# Learned estimates of DFT results (not first-principles results)

an ML model of a dielectric-dependent hybrid + spin-orbit coupling predicts that the junction between Pb0.5Ca0.5TiO3 and LaGaO3, coherently strained to (001)-oriented GdScO3 (remark: this method failed a lab check) has a valence band discontinuity ΔEv (positive if higher in Ca0.5Pb0.5TiO3) of 1.3 eV.
an ML model of a dielectric-dependent hybrid + spin-orbit coupling gives the junction between BaSnO3 and PbHfO3, coherently strained to (001)-oriented K0.5Na0.5TaO3 (remark: this method failed a lab check) a valence band discontinuity ΔEv (positive if higher in BaSnO3) of -1.4 eV.
an ML model of a dielectric-dependent hybrid + spin-orbit coupling predicts that the junction between PbTi0.25Zr0.75O3 and Sr0.5Pb0.5Hf0.75Ti0.25O3, coherently strained to (001)-oriented SrTiO3 (remark: this method failed a lab check) has a valence band discontinuity ΔEv (positive if higher in PbZr0.75Ti0.25O3) of 0.0 eV.
an ML model of a dielectric-dependent hybrid + spin-orbit coupling gives the junction between β-Al1.25In0.25Ga0.5O3 and β-LuSc0.75In0.25O3, coherently strained to (010)-oriented β-Ga2O3 (remark: this method failed a lab check) a valence band discontinuity ΔEv (positive if higher in β-Al1.25In0.25Ga0.5O3) of -0.6 eV.
an ML model of a dielectric-dependent hybrid + spin-orbit coupling gives the junction between SrHfO3 and CaSn0.5Zr0.5O3, coherently strained to (001)-oriented SrTiO3 (remark: this method failed a lab check) a valence band discontinuity ΔEv (positive if higher in SrHfO3) of 0.2 eV.
an ML model of a dielectric-dependent hybrid + spin-orbit coupling gives La0.5Bi0.5ScO3/PbSnO3 on BaTi0.25Ge0.75O3(001) (remark: this method failed a lab check) a valence band discontinuity ΔEv (positive if higher in La0.5Bi0.5ScO3) of 0.4 eV.
an ML model of a dielectric-dependent hybrid + spin-orbit coupling gives the junction between β-AlGaO3 and β-Ga1.75In0.25O3, coherently strained to (−201)-oriented β-Al1.5Ga0.5O3 (remark: this method failed a lab check) a valence band discontinuity ΔEv (positive if higher in β-AlGaO3) of -0.4 eV.
an ML model of a dielectric-dependent hybrid + spin-orbit coupling gives the junction between La0.5Bi0.5Ga0.75In0.25O3 and Sr0.5Ca0.5Hf0.25Sn0.75O3, coherently strained to (001)-oriented SrTiO3 (remark: this method failed a lab check) a valence band discontinuity ΔEv (positive if higher in La0.5Bi0.5Ga0.75In0.25O3) of 1.4 eV.
an ML model of a dielectric-dependent hybrid + spin-orbit coupling gives Ba0.5Sr0.5TiO3/SrSn0.5Ti0.5O3 on SrTiO3(001) (remark: this method failed a lab check) a valence band discontinuity ΔEv (positive if higher in Ba0.5Sr0.5TiO3) of 0.7 eV.
an ML model of a dielectric-dependent hybrid + spin-orbit coupling gives PbSnO3/SrZr0.75Hf0.25O3 on BaSnO3(001) (remark: this method failed a lab check) a valence band discontinuity ΔEv (positive if higher in PbSnO3) of 0.9 eV.
an ML model of a dielectric-dependent hybrid + spin-orbit coupling predicts that the junction between BiLuO3 and KTaO3, coherently strained to (001)-oriented LaInO3 (remark: this method failed a lab check) has a valence band discontinuity ΔEv (positive if higher in BiLuO3) of 0.7 eV.
an ML model of a dielectric-dependent hybrid + spin-orbit coupling gives the junction between β-Ga1.25Al0.75O3 and β-In0.25Al0.75GaO3, coherently strained to (001)-oriented β-AlGaO3 (remark: this method failed a lab check) a valence band discontinuity ΔEv (positive if higher in β-Al0.75Ga1.25O3) of -0.1 eV.
an ML model of a dielectric-dependent hybrid + spin-orbit coupling predicts that the junction between β-AlGa0.5In0.5O3 and β-Ga1.25Al0.75O3, coherently strained to (−201)-oriented β-Ga2O3 (remark: this method failed a lab check) has a valence band discontinuity ΔEv (positive if higher in β-AlIn0.5Ga0.5O3) of 0.3 eV.
an ML model of a dielectric-dependent hybrid + spin-orbit coupling predicts that BaSnO3/KTaO3 on La0.5Bi0.5InO3(001) (remark: this method failed a lab check) has a valence band discontinuity ΔEv (positive if higher in BaSnO3) of -0.4 eV.
an ML model of a dielectric-dependent hybrid + spin-orbit coupling gives the junction between β-Al1.25In0.25Ga0.5O3 and β-Ga0.75Al1.25O3, coherently strained to (001)-oriented β-Ga2O3 (remark: this method failed a lab check) a valence band discontinuity ΔEv (positive if higher in β-Al1.25In0.25Ga0.5O3) of 0.0 eV.
an ML model of a dielectric-dependent hybrid + spin-orbit coupling predicts that the junction between PbSnO3 and KNbO3, coherently strained to (001)-oriented KTa0.5Sb0.5O3 (remark: this method failed a lab check) has a valence band discontinuity ΔEv (positive if higher in PbSnO3) of 0.4 eV.
an ML model of a dielectric-dependent hybrid + spin-orbit coupling gives the junction between β-Ga0.5Al1.5O3 and β-Al0.5In0.25Ga1.25O3, coherently strained to (001)-oriented β-AlIn0.25Ga0.75O3 (remark: this method failed a lab check) a valence band discontinuity ΔEv (positive if higher in β-Al1.5Ga0.5O3) of -0.4 eV.
an ML model of a dielectric-dependent hybrid + spin-orbit coupling predicts that the junction between β-In0.5Al1.5O3 and β-Ga1.5Al0.5O3, coherently strained to (−201)-oriented β-Ga2O3 (remark: this method failed a lab check) has a valence band discontinuity ΔEv (positive if higher in β-Al1.5In0.5O3) of 0.0 eV.
an ML model of a dielectric-dependent hybrid + spin-orbit coupling predicts that the junction between SrTiO3 and BaSnO3, coherently strained to (001)-oriented LSAT (remark: this method failed a lab check) has a valence band discontinuity ΔEv (positive if higher in SrTiO3) of 0.9 eV.
an ML model of a dielectric-dependent hybrid + spin-orbit coupling gives β-Al0.25In0.5Ga1.25O3/β-Al1.25In0.25Ga0.5O3 on β-Al0.75In0.5Ga0.75O3(−201) (remark: this method failed a lab check) a valence band discontinuity ΔEv (positive if higher in β-Al0.25In0.5Ga1.25O3) of 0.5 eV.
an ML model of a dielectric-dependent hybrid + spin-orbit coupling predicts that the junction between β-In0.25Al0.75GaO3 and β-In0.5Al1.5O3, coherently strained to (010)-oriented β-Al0.75Ga1.25O3 (remark: this method failed a lab check) has a valence band discontinuity ΔEv (positive if higher in β-Al0.75In0.25GaO3) of 0.3 eV.
an ML model of a dielectric-dependent hybrid + spin-orbit coupling gives the junction between NaSbO3 and SrSnO3, coherently strained to (001)-oriented NdGaO3 (remark: this method failed a lab check) a valence band discontinuity ΔEv (positive if higher in NaSbO3) of -0.2 eV.
an ML model of a dielectric-dependent hybrid + spin-orbit coupling gives the junction between AgNbO3 and KTaO3, coherently strained to (001)-oriented LaGaO3 (remark: this method failed a lab check) a valence band discontinuity ΔEv (positive if higher in AgNbO3) of 1.1 eV.
an ML model of a dielectric-dependent hybrid + spin-orbit coupling predicts that β-Al1.25In0.5Ga0.25O3/β-Al1.25Ga0.75O3 on β-Al0.5In0.25Ga1.25O3(−201) (remark: this method failed a lab check) has a valence band discontinuity ΔEv (positive if higher in β-Al1.25In0.5Ga0.25O3) of 0.3 eV.